# ML estimates (not simulated directly)

compound; symmetry; system; functional; defect formation energy (no ionic relaxation) [eV]
GaCo4Fe; C2/m, No. 12; neutral Co monovacancy (VCo), under cobalt-rich conditions; ML-DFT (r2SCAN); 1.47
Hf2SiTe2As; R-3m, No. 166; neutral Te monovacancy (VTe), under tellurium-rich conditions; ML-DFT (r2SCAN); 2.81
GaCsP2; P21/c, No. 14; neutral Ga monovacancy (VGa), under gallium-rich conditions; ML-r2SCAN+rVV10; 3.92
CaSr2BN3; P4/mmm, No. 123; neutral Sr monovacancy (VSr), under strontium-rich conditions; ML-DFT (r2SCAN); 4.99
Lu2SCl4; C2/c; neutral Cl vacancy, Cl-rich; ML-DFT (r2SCAN); 4.68
CaAgZn; Pnma; neutral Zn vacancy, Zn-rich; ML-DFT (r2SCAN); 1.09
SnInHf; Pnma, No. 62; neutral Sn monovacancy (VSn), under tin-rich conditions; ML-DFT (r2SCAN); 1.98
Al6Mn9Ta3Te22; Pmmm, No. 47; neutral Ta monovacancy (VTa), under tantalum-rich conditions; ML-r2SCAN+rVV10; 1.36
CoSnSi2; P2/c; neutral Sn vacancy, Sn-rich; ML-DFT (r2SCAN); 1.47
RbPtTi3; I4mm; neutral Ti vacancy, Ti-rich; ML-DFT (r2SCAN); 1.84
Se; P63/mmc, No. 194; neutral lattice vacancy (VSe), under selenium-rich conditions; ML-DFT (r2SCAN); 1.04
PtO; P3221, No. 154; neutral O monovacancy (VO), under oxygen-rich conditions; ML-r2SCAN+rVV10; 3.28
CuBa2N; Cmcm, No. 63; neutral Ba monovacancy (VBa), under barium-rich conditions; ML-DFT (r2SCAN); 3.45
TiS3; P21/m; neutral S vacancy, S-rich; ML-r2SCAN+rVV10; 1.02
Zn4Te3Se; P-43m; neutral Te vacancy, Te-rich; ML-r2SCAN+rVV10; 4.44
Rb2CuVO4; Cmc21; neutral O vacancy, O-rich; ML-DFT (r2SCAN); 5.09
NbZrN; P4/nmm, No. 129; neutral N monovacancy (VN), under nitrogen-rich conditions; ML-DFT (r2SCAN); 4.11
Ba6Au5; Immm; neutral Au vacancy, Au-rich; ML-DFT (r2SCAN); 1.26
FeSi-type SnRh; -; neutral Rh monovacancy (VRh), under rhodium-rich conditions; ML-DFT (r2SCAN); 1.11
TaZrN; P4/nmm, No. 129; neutral Zr monovacancy (VZr), under zirconium-rich conditions; ML-DFT (r2SCAN); 4.87
Co2Si3P; P-4m2, No. 115; neutral Si monovacancy (VSi), under silicon-rich conditions; ML-DFT (r2SCAN); 2.01
ordered LaPd2Sn1.5Ge0.5; P-4m2, No. 115; neutral Pd monovacancy (VPd), under palladium-rich conditions; ML-DFT (r2SCAN); 1.42
MnMoGe; P-62m, No. 189; neutral Mo monovacancy (VMo), under molybdenum-rich conditions; ML-DFT (r2SCAN); 1.36
Cd2V2C; P-3m1, No. 164; neutral C monovacancy (v_C), under carbon-rich conditions; ML-DFT (r2SCAN); 2.77